A fitted model's guesses for possibly hypothetical materials.

Q: What does ML-r2SCAN meta-GGA give for Ca2SeO7Mo in P2_1, monoclinic?
A: The average energy of the polar longitudinal-optic modes is 51 meV.

Q: What does ML-r2SCAN meta-GGA give for Cs2KAu3(CN)6 in P63/mmc?
A: The minimum lattice thermal conductivity κ_min is 0.33 W/(m K).

Task: estimate the ML-r2SCAN meta-GGA result for the (100) surface of NiGa3 in Pnma.
Answer: tensile surface stress τ averaged over in-plane directions 1.1 N/m

Task: estimate the ML-r2SCAN with HSE06 band edges result for Sb on Sn's site in Cd2SnSiP4 in I-4 (in the growth that favours it most) (remark: further charges may be stable).
Answer: E_f(q = +1, EF = E_VBM) 0.0 eV

Task: estimate the ML-r2SCAN+rVV10 with HSE06 band edges result for a bromine-for-selenium substitution (BrSe) in cadmium selenide in F-43m, cubic (under the most favorable growth conditions for the defect) (remark: further charges may be stable).
Answer: E_f(q = 0, EF = E_VBM) 0.5 eV

Q: What does ML-r2SCAN+U give for GaMnLaO5 in P6_3/mmc, hexagonal (temperature: 300 K)?
A: The κ_lat (grain size 100 nm) is 6 W/(m K).

Q: What does ML-HSE06 + spin-orbit coupling give for a Cd0.9375Hg0.0625S/Mg0.5625Cd0.4375Se heterostructure, (001) orientation, at the in-plane lattice constant of InP?
A: The predicted band gap Eg of Hg0.0625Cd0.9375S is 2.0 eV.

Q: What does ML-r2SCAN meta-GGA give for Cu2Li2Sr2Te3O3F12 in P2/c, monoclinic?
A: The C33 is 67 GPa.